Surrogate-model predictions

Fe$_{3}$Al$_{2}$Si$_{4}$ (001) [Cmcm]/HfB$_{2}$ (11$\bar{2}$0) [P6/mmm] interface
functional: ML-estimated r2SCAN+rVV10
ideal work of separation (W$_{sep}$): 4.3 J m-2

NbP (101) [I4$_{1}$md]/BaPd (111) [Cmcm] interface
functional: ML-estimated r2SCAN+rVV10
ideal work of separation (W$_{sep}$): 2.5 J m-2

BaNbO$_{3}$ (110) [Pm$\bar{3}$m]/Al$_{2}$O$_{3}$ (0001) [R$\bar{3}$c] interface
functional: ML-estimated r2SCAN+rVV10
remark: this method failed a lab check: work of separation
ideal work of separation (W$_{sep}$): 1.9 J m-2

YSi (111) [Cmcm]/SrZn$_{2}$P$_{2}$ (0001) [P$\bar{3}$m1] interface
functional: ML-estimated r2SCAN+rVV10
remark: this method failed a lab check: work of separation
ideal work of separation (W$_{sep}$): 1.5 J m-2

Nb$_{3}$B$_{2}$ (111) [P4/mbm]/LaCu$_{2}$ (10$\bar{1}$1) [P6/mmm] interface
functional: ML-estimated r2SCAN+rVV10
ideal work of separation (W$_{sep}$): 3.1 J m-2

Ni (110) [Fm$\bar{3}$m]/Na$_{2}$Te (111) [Fm$\bar{3}$m] interface
functional: ML-estimated r2SCAN+rVV10
remark: this method failed a lab check: work of separation
ideal work of separation (W$_{sep}$): 1 J m-2

GdScO$_{3}$ (001) [Pnma]/Na$_{2}$S$_{5}$ (110) [Pnma] interface
functional: ML-estimated r2SCAN+rVV10
ideal work of separation (W$_{sep}$): 1.1 J m-2

ScNiSb (100) [F$\bar{4}$3m]/CdSnAs$_{2}$ (100) [I$\bar{4}$2d] interface
functional: ML-estimated r2SCAN+rVV10
ideal work of separation (W$_{sep}$): 1.3 J m-2

Co$_{2}$FeAl (110) [Fm$\bar{3}$m]/ScAs (100) [Fm$\bar{3}$m] interface
functional: ML-estimated r2SCAN+rVV10
ideal work of separation (W$_{sep}$): 2.2 J m-2

WSi$_{2}$ (110) [I4/mmm]/KHoS$_{2}$ (10$\bar{1}$4) [R$\bar{3}$m] interface
functional: ML-estimated r2SCAN+rVV10
remark: this method failed a lab check: work of separation
ideal work of separation (W$_{sep}$): 1.1 J m-2

TiS$_{3}$ (10$\bar{1}$) [P2$_{1}$/m]/LaYO$_{3}$ (100) [Pnma] interface
functional: ML-estimated r2SCAN+rVV10
ideal work of separation (W$_{sep}$): 0.8 J m-2

Co(0001) on ScB2(10−11) (aluminium diboride structure)
functional: ML-estimated r2SCAN+rVV10
remark: this method has passed no lab check, and failed one on pairs that react
separation work: 4 J m-2

Pd (100) [Fm$\bar{3}$m]/Ni$_{3}$Se$_{2}$ (11$\bar{2}$0) [R32] interface
functional: ML-estimated r2SCAN+rVV10
ideal work of separation (W$_{sep}$): 3.2 J m-2

Fm-3m Co2FeAl(100) on Fm-3m Ag(100)
functional: ML-estimated r2SCAN+rVV10
ideal work of separation (W$_{sep}$): 3.4 J m-2

F-43m InSb(100) on R-3m YOF(0001)
functional: ML-estimated r2SCAN+rVV10
ideal work of separation (W$_{sep}$): 0.3 J m-2

AgBr (100) [Fm$\bar{3}$m]/AgCuS (110) [Cmcm] interface
functional: ML-estimated r2SCAN+rVV10
ideal work of separation (W$_{sep}$): 0.6 J m-2

Ti$_{9}$Se$_{2}$ (010) [Pbam]/BaTe (100) [Fm$\bar{3}$m] interface
functional: ML-estimated r2SCAN+rVV10
remark: this method failed a lab check: work of separation
ideal work of separation (W$_{sep}$): 0.9 J m-2

ZrTe$_{3}$ (001) [P2$_{1}$/m]/Nb$_{3}$B$_{4}$ (101) [Immm] interface
functional: ML-estimated r2SCAN+rVV10
ideal work of separation (W$_{sep}$): 1.8 J m-2

W$_{2}$B (001) [I4/mcm]/MgAu (111) [Pm$\bar{3}$m] interface
functional: ML-estimated r2SCAN+rVV10
ideal work of separation (W$_{sep}$): 3.2 J m-2

Pm-3n Nb3Pt(110) on Fm-3m Cu(111)
functional: ML-estimated r2SCAN+rVV10
ideal work of separation (W$_{sep}$): 3.7 J m-2

CaPtO$_{3}$ (010) [Cmcm]/Ag$_{3}$PS$_{4}$ (010) [Pmn2$_{1}$] interface
functional: ML-estimated r2SCAN+rVV10
ideal work of separation (W$_{sep}$): 0.9 J m-2

P-421c Pd4Se(001) on Fm-3m Ar(111)
functional: ML-estimated r2SCAN+rVV10
remark: this method failed a lab check: work of separation
ideal work of separation (W$_{sep}$): 0.2 J m-2

R3m NiS(11-20) on R-3c AlF3(11-20)
functional: ML-estimated r2SCAN+rVV10
remark: this method failed a lab check: work of separation
ideal work of separation (W$_{sep}$): 0.3 J m-2

Al (111) [Fm$\bar{3}$m]/BaMoO$_{3}$ (111) [Pm$\bar{3}$m] interface
functional: ML-estimated r2SCAN+rVV10
ideal work of separation (W$_{sep}$): 2.4 J m-2